Estimates, from a fitted model

# ML-estimated electron affinity [eV]; ML-estimated Debye characteristic temperature [K]; ML-estimated Youngs modulus [GPa]; ML-estimated thermal conductivity [W/mK]
CdH8S2N4Cl2O2, 2.93 247 21 0.92
Sn3H4O8, 4.74 474 150 6.6
CF6NSnCl3, 4.22 161 13 1.01
ZnMg2NaK2Sb3, 2.43 226 39 1.57
PdRb2Cl4, 3.24 163 18 1.15
GeH6CNBr3, 3.25 175 13 0.96
Cu2Ca2K3F11, 3.56 370 68 2.10
NaK2P, 1.62 254 24 1.45
Li4Te2Rh2S9, 3.89 277 54 2.21
RbSi2SbS6, 3.16 216 30 0.86
Zn0.94Sn1.06N2, 4.75 448 180 31.3
Sr0.8Ca0.2La2O4 [Pnma, orthorhombic], 0.34 373 130 1.65
SnCr6TeS9, 4.52 329 100 1.87
Ir0.728Rh0.182Se2 [Pa-3, cubic], 4.83 242 120 3.40
CH6I3NSi, 2.98 158 13 1.21
BaCd2GeS4, 3.36 234 55 0.77
Tl2Cs5I2Cl9, 2.73 114 14 0.303
BaTl2GeS4, 3.26 168 33 0.61
GeH6CNO3, 2.15 350 31 1.86
Mg1.3Sn0.7N2, 3.06 576 220 14.5
HoRbK2Sb2, 1.26 160 26 0.84
SnCu2SrO4, 3.14 327 90 3.05
Sn0.9966Te0.9Se0.1, 4.18 198 58 1.75
Sn2SbS1.72Se0.28I3, 4.00 146 25 0.490